Machine-learning estimates, not calculations

* hexagonal niobium nitride (10-10) grown on α-V3S (110): estimated r2SCAN+rVV10 interface separation energy 3.45 J/m^2